{"formula": "Ca₃Ga₂N₄", "sg": "#52", "case": "Cu interstitial (Cuᵢ)", "xc": "an ML model of the study of a defect (r2SCAN+rVV10, against HSE06's band edges)", "remark": "further charges may be stable", "defect formation energy for a midgap Fermi level, minimized over the allowed atomic chemical potentials [eV]": 2.22}
{"formula": "amorphous 98SiO₂–2Ta₂O₅ (mol%)", "xc": "ML-DFT-r2SCAN", "remark": "a learned potential made the glass", "per-atom formation energy [eV atom⁻¹]": -2.92}
{"formula": "film of amorphous Be₀.₈Ti₀.₂O₁.₂ on ML WS₂", "xc": "ML-r2SCAN with hybrid band edges", "remark": "a learned potential made the glass; this method failed a lab check", "conduction band offset (Be₀.₈Ti₀.₂O₁.₂ relative to WS₂) [eV]": 1.68}
{"formula": "amorphous Se94La6 oxide", "xc": "ML-DFT-r2SCAN", "remark": "a learned potential made the glass", "per-atom formation energy [eV atom⁻¹]": -1.54}
{"formula": "rhombohedral Sb(0001)/cubic SrZrO₃(100) contact", "xc": "ML-r2SCAN+rVV10 with HSE06 band edges", "remark": "this method failed a lab check", "n-SBH [eV]": 2.96}
{"formula": "Ra2CrWO6", "sg": "I4/mmm", "xc": "ML-r2SCAN+U and HSE06", "low-frequency dielectric constant": 23.9}
{"formula": "YCr₃Ni₄Ir₃Pd", "sg": "#42", "xc": "ML-DFT-r2SCAN", "plasma frequency [eV]": 2.23}
{"formula": "amorphous 31.9Nb₂O₅–55.1SiO₂–13Ga₂O₃ (mol%)", "xc": "ML-DFT-r2SCAN", "remark": "a learned potential made the glass", "static dielectric constant": 9.7}
{"formula": "RbGaCr₂O₈", "sg": "#12", "case": "Sn-for-Ga substitution (Sn_Ga)", "xc": "ML-r2SCAN with HSE06 band edges", "remark": "further charges may be stable", "E(+/0) - E_VBM [eV]": 2.66}
{"formula": "CuInHfS₃", "sg": "#8", "xc": "ML-DFT-r2SCAN", "hole effective mass m_p* [mₑ]": 0.83}
{"formula": "film of GdSi₂ on AlGaN₂(101̄0)", "xc": "ML-r2SCAN with HSE06 band edges", "remark": "this method failed a lab check; 4f levels left out", "n-SBH [eV]": 1.64}
{"formula": "Bi₂CoSnO₆", "sg": "#7", "xc": "ML-DFT-HSE06", "predicted band gap [eV]": 3.44}
{"formula": "CuGa", "sg": "#191", "xc": "ML-DFT-r2SCAN", "heat of formation [eV atom⁻¹]": -0.07}
{"formula": "Mg₃Be/amorphous Al₂O₃ gate stack, with 2 interfacial O atoms per nm²", "xc": "ML-DFT-r2SCAN", "remark": "a learned potential made the glass", "rigid work of separation [J/m^2]": 2.26}
{"formula": "(100)-oriented CaLaZn₂ surface", "sg": "#225", "xc": "ML-DFT-r2SCAN", "surface energy per unit area [J/m^2]": 1.04}
{"formula": "YSe on Si(111), with segregated Ba", "xc": "ML-r2SCAN with HSE06 band edges", "remark": "this method failed a lab check", "n-SBH [eV]": 0.60}
{"formula": "AsCuSnS₄", "sg": "#74", "xc": "ML-DFT-r2SCAN", "plasma frequency [eV]": 0.85}
{"formula": "a-Ge₂₁Se₄₀Te₃₉", "xc": "ML-r2SCAN+D3", "remark": "a learned potential made the glass", "per-atom formation energy [eV atom⁻¹]": -0.04}
{"formula": "Ca5In4Ga2O8(PaO4)4", "sg": "C2/m", "xc": "ML-r2SCAN+rVV10", "heat of formation [eV atom⁻¹]": -3.04}
{"formula": "ZrO2", "sg": "Pca21", "case": "Sb on Zr's site", "xc": "an ML model of the study of a defect (r2SCAN, against HSE06's band edges)", "remark": "further charges may be stable", "defect formation energy for a midgap Fermi level, minimized over the allowed atomic chemical potentials [eV]": 0.61}
{"formula": "ML HfSe₂ on a VTe₂ electrode", "xc": "ML-r2SCAN+rVV10", "unrelaxed W_sep [J/m^2]": 0.27}
{"formula": "a-Hf₀.₅₅La₀.₄₅O₀.₇₁N₀.₇₁", "xc": "ML-r2SCAN+rVV10", "remark": "a learned potential made the glass", "energy of formation ΔE_f [eV atom⁻¹]": -2.67}
{"formula": "Mg2Si", "sg": "Pnma", "case": "Si and Mg on each other's sites, charge: 0", "xc": "ML-DFT-r2SCAN", "antisite pair formation energy (nearby sites) [eV]": 2.05}
{"formula": "Ga₂O(NH)(OH)Cl", "sg": "#4", "xc": "ML-HSE06+D3", "predicted band gap [eV]": 4.83}
{"formula": "(213̄2)-oriented YbPd₂ surface", "sg": "#191", "xc": "ML-DFT-r2SCAN", "vacuum work function [eV]": 3.70}
{"formula": "Ag2MoO4", "sg": "Fd-3m", "xc": "ML-r2SCAN+U", "bulk modulus B [GPa]": 88}
{"formula": "R-3m BaGeF6(10-10) on P-3m1 Sm2O2Se(01-11)", "xc": "ML-r2SCAN+rVV10 with HSE06 band edges", "remark": "4f levels left out", "VBM of BaGeF₆ relative to Sm₂O₂Se [eV]": -5.83}
{"formula": "YS₂ (yttrium disulfide)", "sg": "#129", "xc": "ML-r2SCAN+rVV10", "bulk modulus B [GPa]": 97}
{"formula": "Li₃Ac₂PuTe₆", "sg": "#12", "xc": "ML-r2SCAN+rVV10", "hole effective mass m_p* [mₑ]": 1.28}
{"formula": "Br in Cu at 550 K", "xc": "ML-DFT-r2SCAN", "grain boundary segregation free energy [eV]": -1.14}
{"formula": "Y5Sb4S", "sg": "I4/m", "xc": "ML-DFT-r2SCAN", "plasma frequency [eV]": 3.12}
{"formula": "Ba6MgAl2", "sg": "Immm", "xc": "ML-DFT-r2SCAN", "heat of formation [eV atom⁻¹]": -0.07}